Calculated results with some random noise added

crystal	symmetry	system	method	remark	result
monoclinic ZrO$_2$	-	oxygen–zirconium divacancy	approximate HSE06 hybrid DFT	v_Zr can rearrange into a lower defect	binding energy for Vac$_{O}^{+2}$ + Vac$_{Zr}^{-4}$ ⇌ (Vac$_{O}$-Vac$_{Zr}$)$^{-2}$ (energy released on pairing) 2.56 eV
α-Al$_2$O$_3$	R$\bar{3}$c	carbon dopant on an oxygen site next to a zinc dopant on an aluminum site	approximate HSE06 hybrid DFT	-	binding energy for C$_{O}^{+2}$ + Zn$_{Al}^{-1}$ ⇌ (C$_{O}$-Zn$_{Al}$)$^{+1}$ (energy released on pairing) 1.12 eV
beta-Ga2O3	C2/m	Li on Ga's site next to interstitial Li	approximate HSE06 hybrid DFT	the host may rearrange around Li_Ga–Li_i(+2)	double donor level (+2/+1) above E$_v$ 0.35 eV
HfO$_2$	Pca2$_1$	hydrogen interstitial next to interstitial oxygen	approximate HSE06 hybrid DFT	-	binding energy for H$_{i}^{-1}$ + O$_{i}^{-2}$ ⇌ (H$_{i}$-O$_{i}$)$^{-3}$ (energy released on pairing) 0.21 eV